Machine-learning estimates for known or invented materials.

- SrMn2(As2O7)2 (P-1): ML-DFT-HSE06 birefringence 0.127
- Al2 Ca1 Se4 (Cccm, #66): ML-DFT-HSE06 birefringence 0.181